According to ML-r2SCAN+rVV10, tetragonal K2CsTe2S in I-4, #82 has an electron effective mass of 0.84 mₑ. At the ML-r2SCAN meta-GGA level, a (0 1 0)-oriented orthorhombic Nb2ZrP surface in Cmcm, #63 shows an adsorption energy of NH3 calculated with the r²SCAN functional of -1.27 eV. According to ML-r2SCAN meta-GGA, amorphous In51Ge35Sn8Ga6 oxide (remark: a learned potential made the glass) has a static k value of 13.0. At the ML-r2SCAN with HSE06 band edges level, aluminum at the tin position in cubic SnC in F-43m, #216 (remark: further charges may be stable) shows an acceptor ionization energy (0/1-) of 0.06 eV. At the ML-r2SCAN meta-GGA level, rhombohedral Bi3LuO6 in R3, #146 shows a ΔE_f of -1.85 eV/atom. At the ML-DD-RSH-CAM level, the oxygen self-interstitial in cubic BeO in Pa-3, #205 (remark: further charges may be stable) shows an ε(1+/0) − E_v of 2.28 eV. According to ML-HSE06+SOC, the In0.8125Al0.1875P0.875Sb0.125/Ga0.625Al0.375Sb heterojunction, coherently strained to (001)-oriented In0.5625Al0.4375P (remark: this method failed a lab check) has a conduction-band offset (second layer minus the first layer) of 0.15 eV. According to ML-r2SCAN+rVV10, trigonal Tl2KAsCl6 in P-3, #147 has an electron effective mass of 1.20 mₑ.